Estimated by a model fitted to DFT

crystal & method & remark & work of separation W_sep [J/m^2] \\
\hline
YB₆ (110) [Pm3̄m]/Nb₂Se (001) [C2/m] & estimated r2SCAN+rVV10 & - & 1.4 \\
Cmcm HfSi2(021) on P63/mmc Sr(10-10) & estimated r2SCAN+rVV10 & - & 2 \\
TaSi₂ (101̄1) [P6₄22]/BiF₃ (101) [Pnma] & estimated r2SCAN+rVV10 & this method failed a lab check: work of separation & 1.2 \\
TlBiS₂ (0001) [R3̄m]/RbBr (100) [Fm3̄m] & estimated r2SCAN+rVV10 & - & 0.2 \\
BaZrO₃ (110) [Pm3̄m]/CuInSe₂ (101) [I4̄2d] & estimated r2SCAN+rVV10 & - & 0.7 \\
BN (0001) [P6₃/mmc]/CuRhO₂ (011̄2) [R3̄m] & estimated r2SCAN+rVV10 & - & 0.6 \\
Fm-3m Ir2P(100) on Pbam Ru5Si3(010) & estimated r2SCAN+rVV10 & - & 5 \\
Ti₂InN (0001) [P6₃/mmc]/AlGaN₂ (010) [Pmc2₁] [wurtzite (10-10)] & estimated r2SCAN+rVV10 & this method failed a lab check: work of separation & 4.1 \\
CdO (100) [Fm3̄m]/BeS (100) [F4̄3m] & estimated r2SCAN+rVV10 & - & 2 \\
Fm-3m NbN(100) on Cmcm CaPtO3(011) & estimated r2SCAN+rVV10 & this method failed a lab check: work of separation & 3 \\
Im-3m Cs(100) on I4/mcm CsN3(112) & estimated r2SCAN+rVV10 & this method failed a lab check: work of separation & 0.4 \\
Li(110) on Ti-ended CaTiO3(010) (orthorhombic perovskite structure) & estimated r2SCAN+rVV10 & this method failed a lab check: a work of adhesion's change between two substrates & 1.9 \\
NbC (100) [Fm3̄m]/Rh (110) [Fm3̄m] & estimated r2SCAN+rVV10 & - & 3.5 \\
P21 HfZrO4(001) [ferroelectric hafnia (100)] on P21/m HfSe3(001) & estimated r2SCAN+rVV10 & - & 0.5 \\
Tb (101̄0) [P6₃/mmc]/TbZn (110) [Pm3̄m] & estimated r2SCAN+rVV10 & - & 1.8 \\
Ru (0001) [P6₃/mmc]/Ni₃Se₂ (011̄2) [R32] & estimated r2SCAN+rVV10 & - & 2.7 \\
Ir₄Si₅ (101̄) [P2₁/m]/Mg (101̄0) [P6₃/mmc] & estimated r2SCAN+rVV10 & - & 2.2 \\
RhF₃ (011̄2) [R3̄c]/GaF₃ (011̄2) [R3̄c] & estimated r2SCAN+rVV10 & - & 2.1 \\
Pm-3m VIr3(110) on P63/mmc AuSn(10-11) & estimated r2SCAN+rVV10 & - & 3.4 \\
FeAl₆ (001) [Cmcm]/SrSe (100) [Fm3̄m] & estimated r2SCAN+rVV10 & this method failed a lab check: work of separation & 0.7 \\
SrS (100) [Fm3̄m]/BaSe (100) [Fm3̄m] & estimated r2SCAN+rVV10 & - & 0.4 \\
Bi (0001) coating on ScN (001) (rock salt structure) & estimated r2SCAN+rVV10 & this method failed its lab check & 0.5 \\
LaPt₂ (111) [Fd3̄m]/AlN (112̄0) [P6₃mc] & estimated r2SCAN+rVV10 & this method failed a lab check: work of separation & 2.1 \\
Ir(111) on YTaO4(−111) (M′-fergusonite structure) & estimated r2SCAN+rVV10 & this method failed a lab check: a work of adhesion's change between two substrates & 1.3 \\
ZrW₂ (100) [Fd3̄m]/Nb₃Ge (100) [Pm3̄n] & estimated r2SCAN+rVV10 & - & 5.8 \\
SrTl (111) [Pm3̄m]/BaMoO₃ (111) [Pm3̄m] & estimated r2SCAN+rVV10 & - & 2.1 \\
TaB (010) [Cmcm]/TiW (111) [Fd3̄m] [bcc (111)] & estimated r2SCAN+rVV10 & - & 5.3 \\
P63/mmc Tc(0001) on P-3m1 SrMg2Bi2(10-11) & estimated r2SCAN+rVV10 & this method failed a lab check: work of separation & 1.6 \\
Ta₂N (101̄0) [P3̄1m]/CaTe (100) [Fm3̄m] & estimated r2SCAN+rVV10 & this method failed a lab check: work of separation & 1.3 \\
Ta₂GaC (0001) [P6₃/mmc]/CaWO₄ (101) [I4₁/a] & estimated r2SCAN+rVV10 & this method failed a lab check: work of separation & 1.1 \\
LiO (0001) [P6₃/mmc]/MgPSe₃ (0001) [R3̄] & estimated r2SCAN+rVV10 & - & 0.3 \\
TaGe₂ (0001) [P6₂22]/ThP (100) [Fm3̄m] & estimated r2SCAN+rVV10 & - & 2.2 \\